Estimated by a model fitted to DFT

compound & symmetry & case & theory & result \\
\hline
monoclinic hafnium oxide & P2_1/c & complex of an indium dopant on a hafnium site and manganese at an interstitial site & surrogate HSE06 & binding energy (neutral pair from neutral constituents, positive if bound) 3.38 eV \\
SiC & F-43m & Mn migration by the vacancy mechanism, 3C, on Si's site, paired with a vacancy of Si, charge -1 & surrogate HSE06 & migration barrier 4.64 eV \\